Output of a DFT surrogate for materials that may not exist

With ML-r2SCAN and r2SCAN+rVV10, we obtain for orthorhombic K4Si2AsP3 (Ibam) a total (electronic + ionic) dielectric constant of 9.2.

With ML-r2SCAN, we obtain for monoclinic BaLuF5 (C2/c) a total (electronic + ionic) dielectric constant of 9.8.

Calculations on monoclinic Ag2Ga2TeS3 (C2) with ML-r2SCAN and r2SCAN+rVV10 yield a total (electronic + ionic) dielectric constant of 9.9.

Calculations on orthorhombic CaZnFeTeO6 (Fdd2) with ML-r2SCAN yield a total (electronic + ionic) dielectric constant of 13.5.

With ML-r2SCAN0, we obtain for orthorhombic NaLiO (Pnma) a total (electronic + ionic) dielectric constant of 7.8.

With ML-r2SCAN, we obtain for rhombohedral Cd2ScPaO6 (R3) a total (electronic + ionic) dielectric constant of 22.5.

With ML-r2SCAN, we obtain for C-type neodymium sesquioxide a total (electronic + ionic) dielectric constant of 14.1.

Calculations on ZrBr2 (P-3m1) with ML-r2SCAN+U+rVV10 and HSE06 yield a total (electronic + ionic) dielectric constant of 8.6.

Calculations on orthorhombic InZr3N5 (Cmc2_1) with ML-r2SCAN yield a total (electronic + ionic) dielectric constant of 43.7.

Calculations on rhombohedral Sc7CBr12 (R3) with ML-r2SCAN and r2SCAN+rVV10 yield a total (electronic + ionic) dielectric constant of 11.2.

With ML-r2SCAN, we obtain for hexagonal LuScO3 (lutetium scandium oxide) (P6_3cm) a total (electronic + ionic) dielectric constant of 15.4.

Calculations on monoclinic Mn2Cr3O8 (C2/m) with ML-r2SCAN+U and HSE06 yield a total (electronic + ionic) dielectric constant of 11.5.